According to ML-r²SCAN+U and HSE06, CuNiO2 [C2/m] has an ε(0) of 10.2.

At the ML-DFT-r2SCAN level, CsS2O4 [P2_1/c] shows an ε(0) of 6.02.

According to ML-r²SCANh, YAlN2 [Pna21] has an ε(0) of 12.4.

According to ML-DFT-r2SCAN, CaScBO4 [I4mm] has an ε(0) of 21.9.